Estimates from a network trained on simulations (not calculations).

With ML-r²SCAN+rVV10 with HSE06 band edges, we obtain for Cu3Au(111) bonded to BaO-terminated barium zirconate (001) (cubic perovskite structure) an electron barrier height of 2.09 eV.
Calculations on Ir(001) on LaPO4(010) (monazite structure) with ML-r²SCAN+rVV10 with HSE06 band edges yield an electron barrier height of 4.26 eV.
Calculations on Cu3Au(111) on YF3(001) (β-YF3 structure) with ML-r²SCAN+rVV10 with HSE06 band edges yield an electron barrier height of 4.62 eV.
With ML-r²SCAN+rVV10 with HSE06 band edges, we obtain for Au(111) on La2O3(0001) (A-type sesquioxide structure) an electron barrier height of 3.20 eV.
Calculations on Fe(110) on Li3PO4(010) (lithiophosphate structure) with ML-r²SCAN+rVV10 with HSE06 band edges yield an electron barrier height of 3.86 eV.
Calculations on nickel monoaluminide (110) bonded to calcium molybdate (112) (scheelite structure) with ML-r²SCAN+rVV10 with HSE06 band edges yield an electron barrier height of 0.59 eV.
With ML-r²SCAN+rVV10 with HSE06 band edges, we obtain for molybdenum(110) bonded to lanthanum oxide (0001) (A-type sesquioxide structure) an electron barrier height of 1.34 eV.
Calculations on thallium(0001) bonded to indium oxide (0001) (corundum structure) with ML-r²SCAN+rVV10 with HSE06 band edges yield an electron barrier height of -0.26 eV.
With ML-r²SCAN+rVV10 with HSE06 band edges, we obtain for zirconium(0001) bonded to aluminum fluoride (01−12) (rhombohedral trifluoride structure) an electron barrier height of 2.73 eV.
Calculations on iron(110) bonded to lanthanum phosphate (001) (monazite structure) with ML-r²SCAN+rVV10 with HSE06 band edges yield an electron barrier height of 2.96 eV.
With ML-r²SCAN+rVV10 with HSE06 band edges, we obtain for Pd(111) on HfO2(001) (tetragonal zirconia structure) an electron barrier height of 2.37 eV.
Calculations on bismuth(0001) bonded to Hf-terminated strontium hafnate (101) (orthorhombic perovskite structure) with ML-r²SCAN+rVV10 with HSE06 band edges yield an electron barrier height of 3.20 eV.
Calculations on iridium(111) bonded to molybdenum trioxide (100) (molybdite structure) with ML-r²SCAN+rVV10 with HSE06 band edges yield an electron barrier height of 0.37 eV.
Calculations on palladium(001) bonded to alumina(01−12) (corundum structure) with ML-r²SCAN+rVV10 with HSE06 band edges yield an electron barrier height of 4.65 eV.
Calculations on Mo(110) on AlN(11−20) (wurtzite structure) with ML-r²SCAN+rVV10 with HSE06 band edges yield an electron barrier height of 2.68 eV.
With ML-r²SCAN+rVV10 with HSE06 band edges, we obtain for bismuth(0001) bonded to sodium fluoride (110) (rock salt structure) an electron barrier height of 4.17 eV.